Learned estimates of DFT results (not simulated directly)

R-3m SnSb2Te4(0001) on F-43m InP(100) by ML-r2SCAN+rVV10 with HSE06 band edges => valence offset (film less substrate) 0.06 eV
Zr$_5$HgBi$_2$ (space group P4/mmm) by ML-r2SCAN meta-GGA => bulk modulus 106 GPa
SrMn2O(PO4)2 (space group C2), Sr migration by the vacancy mechanism, charge: 2, path: the easiest by ML-HSE06 on a learned potential's paths => migration barrier 2.33 eV
Ac2Sc9Au9 (space group Imm2) by ML-r2SCAN meta-GGA => mean linear thermal expansion at 300 K 12.0 ppm/K
NdZr$_9$Al$_2$Zn$_{24}$Cu$_{12}$ (space group R3) by ML-r2SCAN meta-GGA => plasma frequency 2.33 eV
amorphous Si96Mg4 oxynitride with 15% N by ML-HSE06 hybrid DFT (remark: a learned potential made the glass) => estimated gap with tail states 5.02 eV
TiRu on GaSb(110) by ML-r2SCAN with HSE06 band edges (remark: this method failed a lab check) => electron barrier 0.30 eV
Rh in Al at 600 K by ML-r2SCAN meta-GGA => free energy of segregation to grain boundaries -0.51 eV
crystalline Zr3MnN4 on amorphous HfO2 by ML-r2SCAN meta-GGA (remark: a learned potential made the glass) => unrelaxed work of separation 2.27 J/m²
molybdenum monoboride (001)/indium fluoride (01-12) interface by ML-r2SCAN+rVV10 with HSE06 band edges (remark: this method failed a lab check) => electron barrier 0.88 eV
K2MnGeCl6 (space group R-3) by ML-r2SCAN+U+rVV10 => mean electron effective mass 0.90 electron masses
PtI$_2$Br$_2$ (space group C2/c) by ML-r2SCAN+rVV10 => hole mass 1.60 m_e
Ca$_{14}$VZnPd$_{20}$ (space group C222) by ML-r2SCAN meta-GGA => formation energy -0.64 eV per atom
GaAs0.4375Sb0.5625/InAs on GaAs(110) by ML-HSE06 + spin-orbit coupling (remark: this method failed a lab check) => electron barrier from the first layer into the second -0.58 eV
Ba2Cd3Al5Sn (space group P-6m2) by ML-r2SCAN meta-GGA => bulk modulus 50.3 GPa
a-Ti$_{21}$Se$_{79}$ (at.%) by ML-r2SCAN+rVV10 (remark: a learned potential made the glass) => density 4.29 g/cm³